compound, symmetry, method, electron effective mass [m_e]
Ba2TeSe, R3m, ML-r²SCAN+rVV10, 0.47
Bi2CuPtO6, P21/c, ML-r²SCAN, 3.1
SrCaSbN3, P2, ML-r²SCAN, 0.36
C14H16O4Se, C2/c, ML-r²SCAN+rVV10, 6.0
Cs2PdI3Br, Amm2, ML-r²SCAN+rVV10, 0.77
AuAlV2O6, R3, ML-r²SCAN+U, 3.6
K8W3S7, R-3, ML-r²SCAN, 3.9
Ga4Sb3P, P-43m, ML-r²SCAN+rVV10, 0.069